# A fitted model's guesses for known or invented materials

formula, symmetry, case, theory, surface energy [J/m2]
AgTiVO5, Pmn2_1, (100)-oriented surface, ML-r2SCAN meta-GGA, 0.59
TmRh2Ge2, I4/mmm, (102)-oriented surface, ML-r2SCAN meta-GGA, 1.45
LiIrH3, Pm-3m, (110)-oriented surface, ML-r2SCAN meta-GGA, 0.61
Pd9Sb4, P2_1/c, (10-1)-oriented surface, ML-r2SCAN meta-GGA, 1.00
Sr2PbTiO6, Amm2, (010) surface, ML-r2SCAN meta-GGA, 1.03
DyNi3Al9, R32, (01-12)-oriented surface, ML-r2SCAN meta-GGA, 1.73
Li2BaHfS4, I-42m, (110)-oriented surface, ML-r2SCAN+rVV10, 0.59
InGaSe3, Cc, (021)-oriented surface, ML-DFT (PBEsol), 0.43
MgIn2SnAs4, I-42m, (102)-oriented surface, ML-r2SCAN+rVV10, 0.76
RbCd4BiAs4, P2/m, (100)-oriented surface, ML-r2SCAN+rVV10, 0.47
SrCa6O(PO4)4, R-3m, (11-23) surface, ML-r2SCAN meta-GGA, 0.96
K3Al4Bi4, Immm, (130) surface, ML-r2SCAN+rVV10, 0.34